Estimates, from a fitted model

# ML-estimated Debye temperature θ_D [kelvin]; ML-estimated thermal conductivity [W/(cm K)]
Re7Nb2.88Ta0.12: 286 0.123
CsNOS: 151 0.0088
AsSZr: 387 0.0463
AuP2: 284 0.0269
Sc0.12Cr1.88Co0.85Se4: 274 0.0206
In0.95Ga0.05: 126 0.501
Rh2STi4: 352 0.0415
Pd0.162Rh0.918Ge: 336 0.088
Au2EuGe: 150 0.140
Re0.42W0.58: 363 0.295
NiO3Si: 663 0.071
RhRu2: 506 0.91
SrCo1.29Ni0.71As2: 252 0.131
Ba0.87Sr0.13Sn3: 189 0.052
As2Gd2K: 207 0.0344
FeSi3Tm: 442 0.122
Y3Si4Pt4: 294 0.093
BrPd [F-43m]: 158 0.129
LiLuO8W2: 328 0.0305
Er7In16Sc6: 219 0.194
BaCo2P1.97As0.03: 364 0.172
Al5Ba6Na9P12: 293 0.0153
BaCr8Hg3S16: 257 0.0170
Cr6Mn6N [Fd-3m]: 472 0.058